Surrogate-model predictions

Formula; Method; Remark; Work of interfacial separation [J m⁻²]
rhombohedral LaCuO3 (10-14) deposited on cubic SiGe (110); surrogate r²SCAN+rVV10; this method failed a lab check: work of separation; 3.67